ML-r2SCAN gives Sr3W2O9 in C2/c a static permittivity of 50.1.
ML-r2SCAN gives ZnInF5 in C2/c a static permittivity of 7.9.
ML-r2SCAN+rVV10 predicts that InGeSnP in Pmc21 has a static permittivity of 15.9.
ML-r2SCAN predicts that ScBi2O4Br in P4/mmm has a static permittivity of 27.0.
ML-r2SCAN predicts that Cu3TaTe2S2 in Cmm2 has a static permittivity of 7.5.
ML-r2SCAN predicts that Mg2GaSbN4 in Pmn21 has a static permittivity of 9.1.
ML-r2SCAN and PBEsol+U gives SrZn15TeS15 in Pmn21 a static permittivity of 9.7.
ML-r2SCAN and r2SCAN+rVV10 gives Sr2CaTe3 in P-3m1 a static permittivity of 10.6.
ML-HSE06+D3 predicts that PTeI in R3m has a static permittivity of 51.6.
ML-r2SCAN+rVV10 and HSE06 predicts that Rb2Fe2Cl7 in P3m1 has a static permittivity of 6.7.
ML-r2SCAN predicts that LuS2 in P21/c has a static permittivity of 20.8.
ML-r2SCAN gives copper vanadium telluride in P-43m a static permittivity of 11.2.
ML-r2SCAN and r2SCAN+rVV10 predicts that BaCd2Sb2 in P-3m1 has a static permittivity of 20.4.
ML-r2SCAN predicts that AgTaS3 in Pnma has a static permittivity of 24.5.
ML-r2SCANh predicts that Ba3GdLuW2O12 in R-3 has a static permittivity of 32.8.
ML-r2SCAN and HSE06 predicts that KLi4NbO5 in P-1 has a static permittivity of 11.7.
ML-r2SCAN and r2SCAN+rVV10 gives BaAgAuGeS4 in C2 a static permittivity of 11.3.
ML-r2SCAN predicts that Mg3Zn3SnO8 in Cmc21 has a static permittivity of 9.2.
ML-PBEsol+U predicts that BiCrTeSe6 in P-31c has a static permittivity of 42.2.
ML-r2SCAN gives GdCoO3 in R3 a static permittivity of 21.2.
ML-r2SCAN+U, with HSE06's ε∞ predicts that Rb2SbO3 in Cmcm has a static permittivity of 9.4.
ML-r2SCAN and HSE06 predicts that AgCuF3 in P-1 has a static permittivity of 7.8.
ML-r2SCAN+rVV10 and PBEsol+U predicts that ZnGeSe3 in C2221 has a static permittivity of 10.9.
ML-r2SCAN+U and HSE06 predicts that K2Mn(SeO3)2 in C2/m has a static permittivity of 8.4.
ML-r2SCAN+U and HSE06 predicts that Ge3CaNi2W2O12 in P1 has a static permittivity of 15.5.
ML-r2SCAN gives barium molybdate in I41/a a static permittivity of 9.5.
ML-PBEsol+U predicts that SnHfTeO6 in P-31c has a static permittivity of 46.5.
ML-r2SCAN predicts that Sr3In2O6 in Cmmm has a static permittivity of 17.5.
ML-r2SCAN and r2SCAN+rVV10 predicts that Li2CdO4 in I-42m has a static permittivity of 7.5.
ML-r2SCAN and r2SCAN+rVV10 predicts that Au5RuSb5BrF36 in P-1 has a static permittivity of 5.63.
ML-r2SCANh predicts that magnesium thiogallate in P21 has a static permittivity of 7.5.
ML-r2SCAN predicts that potassium dihydrogen vanadate in Fdd2 has a static permittivity of 6.21.